crystal & space group & theory & result \\
\hline
MgBe$_{2}$ZnS$_{4}$ & P$\bar{4}$3m & ML-r2SCAN & B$_{0}$ 82 GPa \\
Mn2Be2Sn8TeSe11 & P-1 & ML-r2SCAN+rVV10 & effective hole mass 0.56 mₑ \\